Surrogate-model predictions

zincite (ZnO), complex of substitutional Cl on the O sublattice and substitutional Nb on the Zn sublattice by ML-estimated HSE06 (remark: shallow levels aren't counted) → ε(+3/+2) referenced to the valence band edge 1.48 eV
hexagonal BN, Ba substituting for B next to substitutional In on the B sublattice by ML-estimated HSE06 → complex binding energy, Ba_B(0) + In_B(0) → Ba_B–In_B(0) 0.99 eV
4H-SiC, B on Si's site next to Mg on Si's site by ML-predicted HSE06 → binding energy (positive if they attract) (between neutral defects) 0.89 eV
GeO2 (P42/mnm), Sb on the Ge site paired with a Ge vacancy in charge state -3, rutile by estimated r2SCAN → migration barrier 3.11 eV
monoclinic ZrO2, complex of barium substituting for zirconium and iron on the zirconium site by estimated HSE06 (remark: shallow levels aren't counted) → transition level above valence band (0/-1) 1.23 eV
diamond-cubic Ge (Fd-3m), Re substituting for Ge next to interstitial O by ML-predicted HSE06 (remark: shallow levels aren't counted) → +3/+2 ionization level above the VBM 0.12 eV
w-AlN, Fe on Al's site next to Mn on Al's site by estimated HSE06 (remark: shallow levels aren't counted) → (0/-1) level measured from the valence band maximum 2.24 eV
wurtzite beryllium oxide, complex formed by an arsenic-on-oxygen substitution and an interstitial vanadium atom by estimated HSE06 hybrid DFT → binding energy (isolated defects minus complex) for Fermi level in the middle of the gap 2.7 eV
tetragonal SrTiO3, aluminum in place of one titanium atom next to substitutional tungsten on the titanium sublattice by surrogate HSE06 → energy gain upon Al_Ti(-1) + W_Ti(0) → Al_Ti–W_Ti(-1) -0.07 eV
sinoite (Si2N2O), Al on Si's site next to P on N's site by estimated HSE06 → reaction energy gain for Al_Si(-1) + P_N(0) → Al_Si–P_N(-1) -0.1 eV
bixbyite Y2O3, substitutional Zn on the Y sublattice next to an extra, interstitial H atom by ML-HSE06 → binding energy (positive if they attract) (Zn_Y(-1) + H_i(-1) → Zn_Y–H_i(-2)) -0.03 eV
beta-Ga2O3 (C2/m), Mo on Ga's site next to Mo on Ga's site by surrogate HSE06 (remark: shallow levels aren't counted) → +2/+1 level, VBM-referenced 2.72 eV
hexagonal La2O3 (P-3m1), nearest-neighbor pair of interstitial oxygen and a gallium atom occupying an oxygen site by ML-HSE06 → complex binding energy for total charge +3 2.99 eV
wurtzite GaN, single W atom replacing Ga and substitutional C on the Ga site on neighbouring sites by ML-predicted HSE06 (remark: shallow levels aren't counted) → position of the +2/+1 level above the VBM 2.6 eV
hafnon, HfSiO4, +3 state of Bi_int by surrogate r2SCAN → migration enthalpy 1.29 eV
α-Al2O3, 1NN complex of one I atom in place of a host O atom with the Cu_i defect by estimated HSE06 → neutral-state association energy 2.42 eV
monoclinic HfO2, first-neighbour pair formed by one N atom in place of a host O atom and one Fe atom in place of a host Hf atom by ML-HSE06 (remark: shallow levels aren't counted) → ε(+5/+4) referenced to the valence band edge 0.28 eV
zinc-blende GaAs, extra H atom between lattice sites and C occupying one Ga site on neighbouring sites by surrogate HSE06 (remark: shallow levels aren't counted) → +2/0 level, VBM-referenced 0.25 eV
rutile SnO2 (P42/mnm), Fe at an interstitial site in the first coordination shell of F occupying one O site by ML-HSE06 (remark: shallow levels aren't counted) → +4/+3 level, VBM-referenced 0.39 eV
ZnSe, 0 state of substitutional Si on the Zn sublattice diffusing with a Zn vacancy, zinc-blende by ML-predicted HSE06 → kinetic barrier to long-range diffusion 2 eV
Sc2O3, +3 state of the Y interstitial, bixbyite by ML-predicted r2SCAN → energy barrier for diffusion (excluding formation) 2.15 eV
zinc-blende AlAs, Sn on Al's site next to a vacancy of Al by ML-predicted HSE06 (remark: shallow levels aren't counted) → depth of the 0/-1 level below the CBM 1.3 eV
crystalline InGaZnO4, with Ga and Zn ordered in rows, H atom at an interstitial site beside substitutional Sn on the Ga sublattice by ML-estimated HSE06 → binding energy (attraction positive) for Sn_Ga(+1) + H_i(+1) → Sn_Ga–H_i(+2) -0.36 eV
zinc-blende InP, interstitial vanadium diffusion, doubly positive by ML-predicted HSE06 → migration barrier 1.37 eV
Si, Cl on interstitial sites carrying total charge -1, diamond-cubic by estimated r2SCAN → diffusion barrier 1.21 eV
zinc-blende SiGe, C-for-Si substitution next to a vanadium-for-Si substitution, ordered alloy phase by estimated HSE (remark: shallow levels aren't counted) → transition level ε(+/0) measured down from the CBM 1.01 eV
alpha-quartz SiO2 (P3221), Cu_i defect paired with As on the Si sublattice at nearest-neighbour distance by ML-estimated HSE06 → binding energy (positive if they attract) (As_Si(-1) + Cu_i(+1) → As_Si–Cu_i(0)) 2.2 eV
MgO (Fm-3m), interstitial N atoms in the 0 charge state, rock-salt by ML-estimated HSE06 → activation energy for migration 1.67 eV
β-Si3N4, one La atom in place of a host Si atom and a single Te atom replacing N side by side by ML-estimated HSE06 (remark: shallow levels aren't counted) → (+3/+2) level measured from the valence band maximum 0.44 eV
bulk 2H-MoS2, nearest-neighbor pair of a vacancy on the molybdenum site and an yttrium atom occupying a molybdenum site by ML-predicted HSE06 → neutral binding energy 1.59 eV
zinc-blende CdTe, I at a Te site paired with Sn replacing a Cd atom by ML-predicted HSE06 → binding energy of the pair in charge state +1 0.41 eV
YF3 (Pnma), As_int, q = -1, orthorhombic by estimated r2SCAN → migration barrier 0.58 eV